Output of a DFT surrogate for known or invented materials (not simulated directly):

Q: What does ML-r2SCAN give for Ti2HfCTe2 in Cmmm, orthorhombic?
A: The rigidity modulus is 52 GPa.

Task: estimate the ML-r2SCAN result for Ni5Rh4Ir in C2/m, monoclinic.
Answer: electrical resistivity at 300 K 14 uOhm cm

Task: estimate the ML-r2SCAN+rVV10 result for Ba2Sr2Sb2Te in P1, triclinic.
Answer: average lattice thermal conductivity κ_L at 300 K without isotope scattering (Boltzmann transport equation, r2SCAN) 1.3 W/(m·K)

Q: What does ML-GW (G0W0 from r2SCAN) give for Na2Ni3HfSe6 in R-3m?
A: The estimated band gap is 1.0 eV.

Q: What does an ML model of the study of a defect (r2SCAN, against HSE06's band edges, with one trapped carrier's self-interaction removed) give for Ni on S's site in Zn3GeS4 in P2/c (remark: further charges may be stable)?
A: The E_f(defect) at E_F = (E_V + E_C)/2 for the most favorable chemical potentials is 2.3 eV.

Q: What does ML-r2SCAN+rVV10 give for the interface between Cr(110) and Ti-terminated Ti3SiC2(0001) (remark: this method failed a lab check)?
A: The separation work is 4.5 J m⁻².

Q: What does ML-HSE06 give for a Si substitutional on Hf in HfO2 (hafnium dioxide) in P2_1/c, monoclinic (remark: further charges may be stable)?
A: The charge-state transition level (+1/0) referenced to the VBM is 0.8 eV.

Task: estimate the ML-r2SCAN result for Ge and Li on each other's sites in LiGaGe in P63mc (charge: 0).
Answer: site-exchange energy for two neighboring atoms 2.1 eV